# ML estimates for materials that may not exist

F6 Zn1 Zr1 [R-3], Al_Zn, in the growth that favours it most; ML-r²SCAN with HSE06 band edges (remark: further charges may be stable); defect formation energy with EF halfway between the VBM and CBM: -1.27 eV
amorphous WZrSiOxNy (W:Zr:Si = 56:40:4, O:N = 88:12); ML-r²SCAN+rVV10 (remark: a learned potential made the glass); formation energy E_f: -2.58 eV/atom
ordered AlAs0.5P0.5 [P-4m2], H_i; an ML model of the study of a defect (r²SCAN+rVV10, against HSE06's band edges) (remark: further charges may be stable); E_f(defect) at EF = (EV + EC)/2 for the most favorable chemical potentials: 1.88 eV
Cs2NaRh(CN)6 [P1]; ML-r2SCAN meta-GGA (remark: without LO-TO splitting); maximum zone-center phonon frequency (no LO-TO splitting): 2376 cm-1
amorphous Ge0.09Si0.23Te0.68; ML-HSE06 hybrid DFT (remark: a learned potential made the glass); estimated energy gap excluding band tails: 1.58 eV
Pm-3m SrZrO3(100) on P-3m1 BaMg2Sb2(0001); ML-r²SCAN+rVV10 (remark: this method failed a lab check); work of separation W_sep: 1.37 J m⁻²
Ag1 In1 S4 Zn2 [I-4]; ML-DD-r²SCANH with spin-orbit coupling; estimated electronic band gap: 2.48 eV
ordered Hg0.25Zn0.75Se [Pmn2_1], Sb_Se; an ML model of the study of a defect (r²SCAN+rVV10, against HSE06's band edges, with one trapped carrier's self-interaction removed) (remark: further charges may be stable); E_f(defect) at EF = (EV + EC)/2 for the most favorable chemical potentials: 1.78 eV
GaN covered by a-Nb0.9Ti0.1S2.45; ML-r²SCAN with hybrid band edges (remark: a learned potential made the glass; this method failed a lab check); conduction band offset ΔEc (positive if lower in GaN): 0.84 eV
amorphous Al0.63H0.37 (mass density 1.776 g cm⁻³); ML-r²SCAN+rVV10 (remark: a learned potential made the glass); E-modulus: 61 GPa
monolayer PtTe2 on Pt3Sn(111); ML-r²SCAN+rVV10 with HSE06 band edges (remark: this method failed a lab check); Schottky barrier height for electrons: 0.86 eV
Cu [Fm-3m], dilute Mn solute; ML-r2SCAN meta-GGA; E_sol relative to the pure solute element: 0.16 eV
Mg2 Mn6 Pt1 [C2/m]; ML-r2SCAN meta-GGA; K0: 76 GPa
amorphous Hf0.47Ti0.41Al0.12O1.94; ML-r²SCAN+rVV10 (remark: a learned potential made the glass); mass density ρm: 6.68 g/cm³
Ta3MoBiS7 [R3m]; ML-r²SCAN+rVV10; estimated electronic band gap: 0.00 eV
HfN(100)/1L WS2 junction; ML-r²SCAN+rVV10; rigid work of separation: 1.25 J m⁻²